Approximate values from a learned model for real and hypothetical materials (not calculations)

ML-DD-RSH-CAM run on cuspidine (Ca4Si2O7F2), missing fluorine atom (remark: further charges may be stable) finished: acceptor ionization energy (0/-) = 7.62 eV
ML-r2SCAN with HSE06 band edges run on ScInSe3 [Cmc21], Mg on Sc's site (remark: further charges may be stable) finished: acceptor ionization energy (0/-) = 0.06 eV
ML-HSE06 run on CuFeSiS4 [I-4], missing copper atom (remark: further charges may be stable) finished: acceptor ionization energy (0/-) = 0.24 eV
ML-HSE06 run on Cu2MgSiSe3S [Cm], nitrogen on the selenium site (remark: further charges may be stable) finished: acceptor ionization energy (0/-) = 0.43 eV
ML-DD-RSH-CAM run on AsSF [P21/m], O on S's site (remark: further charges may be stable) finished: acceptor ionization energy (0/-) = 3.58 eV
ML-r2SCAN with HSE06 band edges run on FeSe2 [Pnnm], nitrogen on the selenium site (remark: further charges may be stable) finished: acceptor ionization energy (0/-) = 0.99 eV
ML-r2SCAN+rVV10 with HSE06 band edges run on Li5TaBi2O8 [C2/c], Br on O's site (remark: further charges may be stable) finished: acceptor ionization energy (0/-) = 2.91 eV
ML-r2SCAN with HSE06 band edges run on Sr3Al3NbSi2O14 [P321], Mg on Al's site (remark: further charges may be stable) finished: acceptor ionization energy (0/-) = 1.61 eV
ML-HSE06 run on ZnAlPS [P3m1], missing zinc atom (remark: further charges may be stable) finished: acceptor ionization energy (0/-) = 0.70 eV
ML-r2SCAN with HSE06 band edges run on LuNbSiSe4O2 [C2/c], tungsten on the niobium site (remark: further charges may be stable) finished: acceptor ionization energy (0/-) = 1.68 eV
ML-HSE06 run on Ca4Al2Si2O11 [C2], phosphorus on the silicon site (remark: further charges may be stable) finished: acceptor ionization energy (0/-) = 5.01 eV
ML-DD-RSH-CAM run on Rb2Zn6O7 [Pnnm], interstitial O (remark: further charges may be stable) finished: acceptor ionization energy (0/-) = 3.25 eV